# Values estimated by a neural network (not calculations)

[ML-r2SCAN] monoclinic Ag2ZrAs2O6 (No. 12): C11 = 125 GPa